Estimated by a model fitted to DFT

When a film of Mo₂C (010) on AcCl₃ (10-10) is calculated with ML-estimated r2SCAN+rVV10 (remark: this method failed a lab check: work of separation), the work of separation is 1.19 J m⁻². We ran ML-estimated r2SCAN+rVV10 on Fm-3m BaO(100) on Immm LiC(101) and found that its work of separation is 0.83 J m⁻². We ran ML-estimated r2SCAN+rVV10 on a film of Cr₃C (001) on CuGaS₂ (103) (remark: this method failed a lab check: work of separation) and found that its work of separation is 3.38 J m⁻². When a film of Ga (100) on CaMg₂As₂ (10-11) is calculated with ML-estimated r2SCAN+rVV10 (remark: this method failed a lab check: work of separation), the work of separation is 0.84 J m⁻².